Surrogate-model predictions

the Fm-3m HfC(100)/Fm-3m MgO(100) interface was studied in ML-r2SCAN+rVV10 (remark: this method failed a lab check: work of separation), where its separation work equals 0.68 J m⁻².

Pm-3m HoHg(111) on P63/mmc Ti2AlC(0001) was studied in ML-r2SCAN+rVV10, where its separation work equals 3.01 J m⁻².

the F-43m GaAs(111)B/R-3m Ba2PCl(0001) interface was studied in ML-r2SCAN+rVV10, where its separation work equals 0.39 J m⁻².

Within ML-r2SCAN+rVV10, the I-42d AgInSe2(103)/Fm-3m GeTe(110) interface is found to have a separation work of 0.43 J m⁻².

the P63/mmc Lu(0001)/Fm-3m Pt(111) interface was studied in ML-r2SCAN+rVV10, where its separation work equals 5.68 J m⁻².

Within ML-r2SCAN+rVV10, the P63/mmc Mg(0001)/Cmcm BaPd(010) interface is found to have a separation work of 0.82 J m⁻².

the Pm-3m TmMg(100)/Fd-3m YNi2(100) interface was studied in ML-r2SCAN+rVV10, where its separation work equals 2.94 J m⁻².

the Fd-3m Ca2Ta2O7(100)/Pna21 MgSiN2(010) interface was studied in ML-r2SCAN+rVV10, where its separation work equals 1.49 J m⁻².

Within ML-r2SCAN+rVV10, the Fd-3m YIr2(100)/I41/a CaMoO4(001) interface (remark: this method failed a lab check: work of separation) is found to have a separation work of 1.89 J m⁻².

Within ML-r2SCAN+rVV10, the P-6m2 NbN(10-10)/Fddd TiSi2(111) interface is found to have a separation work of 1.65 J m⁻².